Machine-learning estimates, not calculations

ML-estimated HSE06 predicts that interstitial Al diffusion in ZnTe (zinc telluride) (F-43m) (zinc-blende, -1 charge state) has a migration barrier of 0.9 eV.